# ML estimates for real and hypothetical materials

When Ni3Cu14Zn10Mg3Sr4 in #160 is calculated with ML-r2SCAN, the interband imaginary permittivity ε″ at 0.75 eV is 65.
We ran ML-r2SCAN on BaHfAgAs3 in P21/m and found that its interband imaginary permittivity ε″ at 0.75 eV is 9.5.